Machine-learning estimates, not calculations

formula  space group  case  functional  result
baddeleyite (ZrO$_{2}$)  -  substitutional magnesium on the zirconium site neighboring substitutional tungsten on the zirconium site (MgZr–WZr)  ML-estimated DFT-HSE06  pair binding energy ((Mg$_{\mathrm{Zr}}$–W$_{\mathrm{Zr}}$) (q = +2) formed from Mg$_{\mathrm{Zr}}$ (q = 0) + W$_{\mathrm{Zr}}$ (q = +2), isolated defects minus complex) 0.32 eV
BN  F-43m  Mg on B's site next to Ta on B's site  ML-predicted DFT-HSE06  pair binding energy (E$_{F}$ at midgap, isolated defects minus complex) 1.65 eV
HfZrO4  Pc  Ag on Zr's site next to interstitial F, an ordered alloy  estimated DFT-HSE06  pair binding energy ((Ag$_{\mathrm{Zr}}$–F$_{\mathrm{i}}$) (q = -4) formed from Ag$_{\mathrm{Zr}}$ (q = -3) + F$_{\mathrm{i}}$ (q = -1), isolated defects minus complex) 0.17 eV
GaN  -  substitutional chlorine on the nitrogen site neighboring substitutional strontium on the gallium site (ClN–SrGa)  estimated DFT-HSE06  pair binding energy (neutral pair from neutral constituents, isolated defects minus complex) 3.52 eV
alpha-quartz SiO$_{2}$  No. 154  substitutional beryllium on the silicon site neighboring substitutional selenium on the oxygen site (BeSi–SeO)  surrogate DFT-HSE06  pair binding energy ((Be$_{\mathrm{Si}}$–Se$_{\mathrm{O}}$) (q = +3) formed from Be$_{\mathrm{Si}}$ (q = +1) + Se$_{\mathrm{O}}$ (q = +2), isolated defects minus complex) 6.33 eV
diamond cubic Si  Fd-3m  interstitial F next to interstitial Li  ML-DFT-HSE06  pair binding energy (E$_{F}$ at the VBM, isolated defects minus complex) -0.14 eV
cubic diamond (C)  -  indium on a lattice site neighboring scandium on a lattice site (InC–ScC)  ML-DFT-HSE06  pair binding energy ((In$_{\mathrm{C}}$–Sc$_{\mathrm{C}}$) (q = +2) formed from In$_{\mathrm{C}}$ (q = +1) + Sc$_{\mathrm{C}}$ (q = +1), isolated defects minus complex) 5.44 eV
3C-SiC  -  substitutional boron on the silicon site neighboring substitutional sulfur on the carbon site (BSi–SC)  ML-predicted DFT-HSE06  pair binding energy ((B$_{\mathrm{Si}}$–S$_{\mathrm{C}}$) (q = +1) formed from B$_{\mathrm{Si}}$ (q = -1) + S$_{\mathrm{C}}$ (q = +2), isolated defects minus complex) 2.1 eV